Learned estimates of DFT results for real and hypothetical materials

Compound	Theory	Remark	Result
P-4m2 InGaSb2(100) [zincblende (110)] on P42/mnm MgH2(110)	ML-r²SCAN+rVV10 with HSE06 band edges	-	hole barrier from InGaSb$_2$ into MgH$_2$ 3.19 eV
HfS$_3$(001) on top of BaZnOS(010)	ML-r²SCAN+rVV10 with HSE06 band edges	-	hole barrier from HfS$_3$ into BaZnOS -0.46 eV
KCuO$_2$(010) on top of GdScO$_3$(001)	ML-r²SCAN+rVV10 with HSE06 band edges	4f levels left out	hole barrier from KCuO$_2$ into GdScO$_3$ -0.29 eV
Nb$_2$Se$_9$(001) on top of WS$_2$(0001)	ML-r²SCAN+rVV10 with HSE06 band edges	-	hole barrier from Nb$_2$Se$_9$ into WS$_2$ -0.40 eV
P42/nmc HfO2(001) on Fdd2 PdF4(110)	ML-r²SCAN+rVV10 with HSE06 band edges	-	hole barrier from HfO$_2$ into PdF$_4$ 0.48 eV
LaTaO$_4$(001) on top of Pb$_2$ZrTiO$_6$(110) [perovskite (100)]	ML-r²SCAN+rVV10 with HSE06 band edges	-	hole barrier from LaTaO$_4$ into Pb$_2$ZrTiO$_6$ -0.83 eV
ZnTe(110) on top of SrAl$_4$O$_7$(001)	ML-r²SCAN+rVV10 with HSE06 band edges	-	hole barrier from ZnTe into SrAl$_4$O$_7$ 2.48 eV
R-3m NaLuS2(0001) on R-3m Bi2Te2Se(0001), fit 2	ML-r²SCAN+rVV10 with HSE06 band edges	-	hole barrier from NaLuS$_2$ into Bi$_2$Te$_2$Se 0.70 eV
PbCl$_2$(001) on top of Rb$_2$PtS$_2$(001)	ML-r²SCAN+rVV10 with HSE06 band edges	-	hole barrier from PbCl$_2$ into Rb$_2$PtS$_2$ -2.58 eV
BaO(100) on top of SiO$_2$(001) (P4$_1$2$_1$2)	ML-r²SCAN+rVV10 with HSE06 band edges	-	hole barrier from BaO into SiO$_2$ 2.88 eV
BaPdS$_2$(010) on top of GaAs(111)B	ML-r²SCAN+rVV10 with HSE06 band edges	-	hole barrier from BaPdS$_2$ into GaAs -1.15 eV
TeO$_2$(101) on top of ScAl$_3$N$_4$(010) [wurtzite (11-20)]	ML-r²SCAN+rVV10 with HSE06 band edges	-	hole barrier from TeO$_2$ into ScAl$_3$N$_4$ -0.56 eV